ML estimates for materials that may not exist

Q: What does ML-DFT-r2SCAN give for amorphous Al94Ba6 at 2.226 g/cm³ (remark: a learned potential made the glass)?
A: The static dielectric constant is 15.

Task: estimate the ML-DFT-r2SCAN result for Si-Ca-O-N glass (cation ratio Si:Ca = 65:35, N/(N+O) = 0.58) (remark: a learned potential made the glass).
Answer: static dielectric constant 10

Task: estimate the ML-DFT-r2SCAN result for WTaZrOx glass (W:Ta:Zr = 50:45:5) (remark: a learned potential made the glass).
Answer: static dielectric constant 15

Task: estimate the ML-DFT-r2SCAN result for amorphous Al65Zr35 oxide (remark: a learned potential made the glass).
Answer: static dielectric constant 14

Q: What does ML-DFT-r2SCAN give for Hf-Si-Ta-O-N glass (cation ratio Hf:Si:Ta = 66:23:11, N/(N+O) = 0.28) (remark: a learned potential made the glass)?
A: The static dielectric constant is 18.

Task: estimate the ML-DFT-r2SCAN result for amorphous Ge14Si3Se46S37 (remark: a learned potential made the glass).
Answer: static dielectric constant 6.3

Task: estimate the ML-DFT-r2SCAN result for lutetium lanthanum aluminum oxide glass (La/(Lu+La+Al) = 0.4, Al/(Lu+La+Al) = 0.1) (remark: a learned potential made the glass).
Answer: static dielectric constant 19

Task: estimate the ML-DFT-r2SCAN result for amorphous Si76Mg11Ba8La5 oxide (remark: a learned potential made the glass).
Answer: static dielectric constant 6.2